Task: estimate the ML-r2SCAN meta-GGA result for the neutral magnesium vacancy in AgB2Mg2Ni5 (space group #127) (Mg-rich).
Answer: E_f 2.20 eV

Q: What does ML-HSE06 hybrid DFT give for a neutral O vacancy in Sr2BiAuO6 (space group C2/m) (O-rich)?
A: The E_f is 1.58 eV.

Task: estimate the ML-r2SCAN meta-GGA result for the neutral hafnium vacancy in AlGe3Hf2 (space group #65) (Hf-rich).
Answer: E_f 2.60 eV

Q: What does ML-r2SCAN meta-GGA give for the neutral platinum vacancy in FePt9Ta2 (space group #123) (Pt-rich)?
A: The E_f is 1.43 eV.

Q: What does ML-r2SCAN meta-GGA give for the neutral oxygen vacancy in Li4Ni3O16S3Te2 (space group #8) (O-rich)?
A: The E_f is 2.93 eV.

Task: estimate the ML-r2SCAN meta-GGA result for a neutral Si vacancy in SiC2 (space group Pbam) (Si-rich).
Answer: E_f 3.41 eV

Q: What does ML-r2SCAN meta-GGA give for the neutral platinum vacancy in CaInPt (space group #129) (Pt-rich)?
A: The E_f is 1.74 eV.

Task: estimate the ML-r2SCANh result for the neutral selenium vacancy in Cd2MgSe3 (space group #9) (Se-rich).
Answer: E_f 3.24 eV

Q: What does ML-r2SCAN meta-GGA give for a neutral Zr vacancy in ZrF2 (space group I4/mmm) (Zr-rich)?
A: The E_f is 1.77 eV.

Q: What does ML-r2SCAN+rVV10 give for the neutral tellurium vacancy in Ca3CsTe2 (space group #71) (Te-rich)?
A: The E_f is 4.38 eV.

Q: What does ML-r2SCAN meta-GGA give for the neutral palladium vacancy in Ba7Pd5Pt12 (space group #215) (Pd-rich)?
A: The E_f is 0.12 eV.

Q: What does ML-r2SCAN meta-GGA give for a neutral Mn vacancy in Zr4MnBi2 (space group I4/mcm) (Mn-rich)?
A: The E_f is 2.24 eV.